{"formula": "Au(111)/CaMg₂Sb₂(0001) interface, coincidence cell 2", "xc": "ML-r2SCAN+rVV10 with HSE06 band edges", "remark": "this method failed a lab check", "electron barrier [eV]": 0.86}
{"formula": "PdTe(101̄0)/InAs(110) interface", "xc": "ML-r2SCAN+rVV10 with HSE06 band edges", "remark": "this method failed a lab check", "electron barrier [eV]": -0.22}
{"formula": "P63/mmc Zr(10-10) on P-3m1 CaZn2As2(0001), fit 3", "xc": "ML-r2SCAN+rVV10 with HSE06 band edges", "remark": "this method failed a lab check", "electron barrier [eV]": 0.65}
{"formula": "Im-3m Nb(110) on Fm-3m CeO2(111)", "xc": "ML-r2SCAN+rVV10 with HSE06 band edges", "remark": "this method failed a lab check", "electron barrier [eV]": 0.75}
{"formula": "ScSe(100)/CuInS₂(110) interface", "xc": "ML-r2SCAN+rVV10 with HSE06 band edges", "remark": "this method failed a lab check", "electron barrier [eV]": 0.06}
{"formula": "V₃S(110)/BaSnO₃(110) interface, coincidence cell 2", "xc": "ML-r2SCAN+rVV10 with HSE06 band edges", "remark": "this method failed a lab check", "electron barrier [eV]": -0.68}
{"formula": "Fd-3m TiW(110) [bcc (110)] on R-3m Bi2Te3(0001)", "xc": "ML-r2SCAN+rVV10 with HSE06 band edges", "remark": "this method failed a lab check", "electron barrier [eV]": -0.63}
{"formula": "ZrN(100)/ScAl₃N₄(010) [wurtzite (11-20)] interface", "xc": "ML-r2SCAN+rVV10 with HSE06 band edges", "remark": "this method failed a lab check", "electron barrier [eV]": 1.81}
{"formula": "Al(100)/PrScO₃(101) interface", "xc": "ML-r2SCAN+rVV10 with HSE06 band edges", "remark": "this method failed a lab check; 4f levels left out", "electron barrier [eV]": 1.97}
{"formula": "Ta(110)/NaCl(100) interface", "xc": "ML-r2SCAN+rVV10 with HSE06 band edges", "remark": "this method failed a lab check", "electron barrier [eV]": 1.70}
{"formula": "TbAs(100)/CaZrO₃(010) interface", "xc": "ML-r2SCAN+rVV10 with HSE06 band edges", "remark": "this method failed a lab check; 4f levels left out", "electron barrier [eV]": 1.64}
{"formula": "I4/mcm Ta2Ni(110) on Fm-3m PbSe(100)", "xc": "ML-r2SCAN+rVV10 with HSE06 band edges", "remark": "this method failed a lab check", "electron barrier [eV]": -0.03}